Surrogate-model predictions

We ran ML-predicted r²SCAN+rVV10 on Pm-3m TiIr3(110) on P-3m1 PtSe2(0001) and found that its ideal work of separation is 1.94 J m-2.